Crystal  Functional  Remark  ρ [g cm⁻³]
a-Au0.54Ni0.46  ML-r2SCAN  a learned potential made the glass  14.57
glassy Si0.56Ti0.2Mg0.18Ta0.06O1.85  ML-r2SCAN+rVV10  a learned potential made the glass  3.08
glassy In0.61Ge0.39O1.7  ML-r2SCAN+rVV10  a learned potential made the glass  5.96
amorphous Ag59Zr23In18 oxide  ML-r2SCAN+rVV10  a learned potential made the glass  6.87
glassy Hf0.74Zr0.11La0.08Ti0.07O1.96  ML-r2SCAN+rVV10  a learned potential made the glass  8.42
glassy Si0.47Sr0.27Mg0.26O1.47  ML-r2SCAN+rVV10  a learned potential made the glass  3.26
glassy Zn0.58Ge0.29W0.13O1.55  ML-r2SCAN+rVV10  a learned potential made the glass  5.46
a-Mo0.63B0.37  ML-r2SCAN  a learned potential made the glass  8.75
glassy Bi0.74Ti0.19Nb0.07O1.67  ML-r2SCAN+rVV10  a learned potential made the glass  7.65
amorphous Ba54Sr46 oxynitride with 50% N  ML-r2SCAN+rVV10  a learned potential made the glass  4.74
glassy Hf0.51S0.25Si0.24  ML-r2SCAN+rVV10  a learned potential made the glass  9.90
a-Y0.52Ta0.29Al0.19  ML-r2SCAN  a learned potential made the glass  6.87